Estimates for ideal, clean interfaces

{"formula": "Pnma PtGe(001) on I4/m Zr5Te4(100)", "xc": "estimated r2SCAN+rVV10", "work of separation per unit area [J/m²]": 1.15}
{"formula": "TaAs (103) grown on HfRu (111)", "xc": "estimated r2SCAN+rVV10", "work of separation per unit area [J/m²]": 3.39}
{"formula": "ZrB12 (100) grown on Cu3Ge (001)", "xc": "estimated r2SCAN+rVV10", "work of separation per unit area [J/m²]": 2.57}
{"formula": "LaPd3 (111) grown on TiGe2 (010)", "xc": "estimated r2SCAN+rVV10", "work of separation per unit area [J/m²]": 2.29}
{"formula": "MgIn2S4 (100) grown on MnSe (100)", "xc": "estimated r2SCAN+rVV10", "work of separation per unit area [J/m²]": 0.72}
{"formula": "ZrRu (110) grown on Ca3WO6 (10-1)", "xc": "estimated r2SCAN+rVV10", "remark": "this method failed a lab check: work of separation", "work of separation per unit area [J/m²]": 2.48}
{"formula": "CoPt (001) grown on MgSiAs2 (101)", "xc": "estimated r2SCAN+rVV10", "remark": "this method failed a lab check: work of separation", "work of separation per unit area [J/m²]": 3.13}
{"formula": "Cu3TaSe4 (100) grown on BaMoO4 (001)", "xc": "estimated r2SCAN+rVV10", "work of separation per unit area [J/m²]": 0.73}
{"formula": "Zr5Si3 (10-10) grown on ScNiBi (110)", "xc": "estimated r2SCAN+rVV10", "remark": "this method failed a lab check: work of separation", "work of separation per unit area [J/m²]": 2.69}
{"formula": "Pd16S7 (110) grown on Pd3S (110)", "xc": "estimated r2SCAN+rVV10", "work of separation per unit area [J/m²]": 2.69}
{"formula": "Nb3Ge (111) grown on Co2MnSn (111)", "xc": "estimated r2SCAN+rVV10", "work of separation per unit area [J/m²]": 4.84}
{"formula": "ScSi (010) grown on Ag (110)", "xc": "estimated r2SCAN+rVV10", "work of separation per unit area [J/m²]": 2.31}
{"formula": "Si (110) grown on Se (10-10)", "xc": "estimated r2SCAN+rVV10", "work of separation per unit area [J/m²]": 1.39}
{"formula": "Mo (100) grown on PrMg2 (111)", "xc": "estimated r2SCAN+rVV10", "work of separation per unit area [J/m²]": 3.19}
{"formula": "Rb2S3 (010) grown on AlGaN2 (100) [wurtzite (11-20)]", "xc": "estimated r2SCAN+rVV10", "work of separation per unit area [J/m²]": 0.74}
{"formula": "film of CuZn (110) on Si3N4 (0001) (α-silicon nitride structure)", "xc": "estimated r2SCAN+rVV10", "remark": "this method failed its lab check", "interface separation energy [J/m²]": 1.43}
{"formula": "Nb2GaC (10-10) grown on Pt (100)", "xc": "estimated r2SCAN+rVV10", "work of separation per unit area [J/m²]": 3.88}
{"formula": "NiAs (10-11) grown on Nb2GaC (0001)", "xc": "estimated r2SCAN+rVV10", "work of separation per unit area [J/m²]": 4.19}
{"formula": "Pm-3m Pd3Sn(111) on R-3 ZnSnF6(01-12)", "xc": "estimated r2SCAN+rVV10", "remark": "this method failed a lab check: work of separation", "work of separation per unit area [J/m²]": 0.39}
{"formula": "cubic TaN (100) grown on cubic BN (100)", "xc": "estimated r2SCAN+rVV10", "remark": "this method failed a lab check: work of separation", "work of separation per unit area [J/m²]": 3}
{"formula": "PdCoO2 (01-12) grown on PrOCl (001)", "xc": "estimated r2SCAN+rVV10", "remark": "this method failed a lab check: work of separation", "work of separation per unit area [J/m²]": 0.5}
{"formula": "film of Au (111) on SrMoO4 (112) (scheelite type)", "xc": "estimated r2SCAN+rVV10", "remark": "this method failed a lab check: a work of adhesion's change between two substrates", "interface separation energy [J/m²]": 0.53}
{"formula": "film of Be (0001) on Sn-terminated SrSnO3 (010) (orthorhombic perovskite type)", "xc": "estimated r2SCAN+rVV10", "remark": "this method failed a lab check: a work of adhesion's change between two substrates", "interface separation energy [J/m²]": 2.36}
{"formula": "Ta (100) grown on NaBr (110)", "xc": "estimated r2SCAN+rVV10", "remark": "this method failed a lab check: work of separation", "work of separation per unit area [J/m²]": 0.62}